Estimates, from a fitted model

# ML-estimated Debye temperature [K]; ML-estimated heat of formation [eV per atom]
TaTe$_{0.1}$Se$_{1.9}$: 190 -0.9
Ba$_{0.86}$Sr$_{0.14}$Pb$_{3}$: 130 -0.47
Mo$_{3}$Os$_{0.77}$Ru$_{0.23}$: 400 0.00
LuB2N: 550 -1.1
Os$_{2}$Zn$_{2}$O$_{7}$ (Fd-3m): 480 -1.3
Na$_{2}$Ge$_{2}$O$_{5}$: 410 -2.0
Ti$_{3}$Al$_{0.89}$Ga$_{0.11}$: 480 -0.27
YSc$_{3}$B$_{2}$: 410 -0.51
Ba$_{0.92}$Fe$_{1.2}$Sn$_{2.8}$Sb$_{12.04}$: 220 -0.20
As$_{5}$Ca$_{5}$In$_{4}$: 250 -0.8
Co$_{0.46}$Fe$_{1.54}$CrGa: 410 -0.13
skutterudite As$_{3}$Fe: 400 -0.20
Ni(SmS2)2: 300 -1.8
NiSTe: 260 -0.31
Gd5AgPb3: 170 -0.68
PtSrP (P2$_{1}$3): 250 -1.2